formula & space group & system & method & remark & result \\
\hline
MgZnAs4 & C2, no. 5 & - & ML-r2SCAN+rVV10 & - & modulus of elasticity 65 GPa \\
PrY2Mn2Si3 & Immm & - & ML-r2SCAN meta-GGA & 4f moments left out & magnetization M 0.000 μB per atom \\
CsKSn2Br6 & R3, no. 146 & - & ML-r2SCAN+rVV10 shifted to the HSE06 gap & - & Abbe's number 7.9 \\
Ca3HfSi2O9 & P21/c, no. 14 & Hf antisite on the Si site (Hf_{Si}), under the most favorable growth conditions for the defect & ML-r2SCAN with HSE06 band edges & further charges may be stable & formation energy in the -1 charge state with the Fermi level at the valence band maximum 7.97 eV \\